At the ML-HSE06 with spin–orbit coupling level, Al0.8125Ga0.1875As0.125P0.875/AlP grown on In0.4375Ga0.5625P(001) (remark: this method failed a lab check) shows a VBO (Al0.8125Ga0.1875As0.125P0.875 − AlP) of 0.17 eV.
At the ML-DFT (r2SCAN) level, CaBeAsP (P21/m) shows a bulk modulus B_0 of 67 GPa.
At the ML-r2SCAN on a learned potential's paths level, C migration by the vacancy mechanism in GeSi7C8 (F-43m) (path: the easiest) shows a migration energy barrier of 3.81 eV.
According to an ML model of the study of a defect (r2SCAN+rVV10, against HSE06's band edges), As_{Se} in NbSe2Cl2 (P-1) (remark: further charges may be stable) has a defect formation energy (DFE) with E_F at the center of the band gap, under defect-favoring growth conditions of 0.81 eV.
At the ML model of the study of a defect (r2SCAN+rVV10, against HSE06's band edges) level, N_{In} in AgHg2InS4 (silver mercury indium sulfide) (Cm) (remark: further charges may be stable) shows a defect formation energy (DFE) with E_F at the center of the band gap, under defect-favoring growth conditions of 3.11 eV.
According to ML-DFT (r2SCAN), a neutral S vacancy in Sr2V2AgSe4S4 (P21/c) (S-rich) has a ΔE_f of 0.67 eV.
According to ML-RPBE, a (110)-oriented surface of Mn (manganese) (Im-3m) has a RPBE adsorption energy of O of -1.30 eV.
At the ML-r2SCAN+rVV10 with HSE06 band edges level, the rock salt-structured KCl(110)–Ir(001) interface shows a barrier height Φ_Bn of 2.92 eV.
According to ML-DFT (r2SCAN), Tl2WO6 (thallium tungsten oxide) (Aea2) (at 300 K) has a lattice thermal conductivity κ_pure of isotopically pure material of 1.98 W/m-K.
According to ML-r2SCAN+rVV10, Zr(TeO3)2 (Pa-3) has a formation energy per atom of -1.98 eV per atom.
At the ML-r2SCAN with HSE06's shift level, a-Te0.86Sb0.1Ge0.04 (remark: a learned potential made the glass; this method failed a lab check) shows a predicted Tauc band gap of 0.48 eV.
According to ML-r2SCAN+rVV10 with HSE06 band edges, a ZrSiSe contact to 1L-PdS2 (remark: this method failed a lab check) has a barrier height Φ_Bn of 0.92 eV.
At the ML-DFT (r2SCAN) level, Tl3TaF8 (thallium tantalum fluoride) (P63mc) shows a high-frequency dielectric constant ε_∞ of 2.95.
At the ML-hybrid DFT (HSE06) level, CaNdInO4 (calcium neodymium indium oxide) (I4mm) shows a static dielectric constant κ of 29.9.
According to ML-DFT (r2SCAN), Ti3V5 (Cmmm) has a Drude plasma frequency of 3.36 eV.
At the ML-DFT (r2SCAN) level, Pt with Re in solid solution (800 K) shows a free energy of grain boundary segregation of 0.00 eV.